Calculated results with some random noise added

o-HfO2 [Pca21], Y replacing a Hf atom paired with a missing O atom
functional: approximate HSE06
binding energy of the complex formed via Y_Hf(0) + v_O(+2) → Y_Hf–v_O(+2): 0.6 eV